Approximate values from a learned model for real and hypothetical materials

At the ML-HSE06 level, the triclinic AlAgSi3O8(-112) surface (space group P-1) (from the bulk band edges) shows an E_vac − E_VBM of 8.2 eV. According to ML-r²SCAN, the monoclinic Mn4Fe2Ba9O14(20-1) surface (space group C2/m) (from the bulk band edges) has an E_vac − E_VBM of 2.5 eV. At the ML-r2SCAN+rVV10 level, the monoclinic Ho3LaS6(010) surface (space group P2_1/m) (from the bulk band edges) (remark: 4f levels left out) shows an E_vac − E_VBM of 6.0 eV. At the ML-HSE06 level, the orthorhombic Ti2Hf3Ca5N10(010) surface (space group P2_12_12_1) (from the bulk band edges) shows an E_vac − E_VBM of 3.9 eV. At the ML-r²SCAN level, the monoclinic CaBi6O20P4(001) surface (space group P2_1) (from the bulk band edges) shows an E_vac − E_VBM of 6.4 eV. At the ML-r²SCAN level, the orthorhombic AlMgBH8(001) surface (space group Fddd) (from the bulk band edges) shows an E_vac − E_VBM of 7.5 eV. At the ML-r²SCAN level, the β-aluminum trifluoride(001) surface (from the bulk band edges) shows an E_vac − E_VBM of 11.5 eV. At the ML-HSE06 level, the cubic uranium dinitride(111) surface (space group Fd-3m) (from the bulk band edges) shows an E_vac − E_VBM of 5.9 eV.